Properties predicted by machine learning.

ML-r²SCAN run on melt-quenched amorphous 66.3SrO-21.3SiO2-9.6Al2O3-2.8Y2O3 (mol%) (remark: a learned potential made the glass) finished: ΔE_form = -3.19 eV per atom
ML-r²SCAN+rVV10 run on BBe2F2H4O3P (#146) finished: formation enthalpy = -2.00 eV per atom
ML-r²SCAN run on Mg2Cu6Ag3Sb12 (magnesium copper silver antimonide) (#12) finished: bulk modulus K = 67 GPa
ML-r²SCAN run on intermetallic Ni2Zn3 (#164), (Zn_Ni + Ni_Zn) defect complex, charge: 0 finished: energy cost of swapping two nearby atoms = 0.61 eV
ML-r²SCAN run on HfTaN3 (hafnium tantalum nitride) (#62), (100) face finished: E_surf = 1.33 J m-2
ML-r²SCAN run on Sr3Ga11Ni4Pd (Immm) (remark: without LO-TO splitting) finished: highest phonon wavenumber at q = 0 (without LO–TO splitting) = 269 cm⁻¹
ML-r²SCAN run on amorphous Si63La37 oxide (remark: a learned potential made the glass) finished: estimated bandgap with tail states = 4.56 eV
ML-r²SCAN+rVV10 run on O3Rb2Se (#164), (0001) face finished: IP = 4.14 eV